Rough figures, taken from calculations and perturbed at random

When the hydrogen–oxygen complex ($\mathrm{H_{i}}$–$\mathrm{O_{Se}}$) in 2H-WSe$_{2}$ in P6$_{3}$/mmc, hexagonal is calculated with approximate DFT-HSE06, the association energy (positive = bound) for $\mathrm{O_{Se}}^{0}$ + $\mathrm{H_{i}}^{0}$ -> ($\mathrm{O_{Se}}$-$\mathrm{H_{i}}$)$^{0}$ is 0.14 eV. When the tungsten–lanthanum complex (WHf–LaHf) in monoclinic HfO$_{2}$ in P2$_{1}$/c, monoclinic is calculated with approximate DFT-HSE06, the E$_{CBM}$ - E(-1/-2) is -0.07 eV.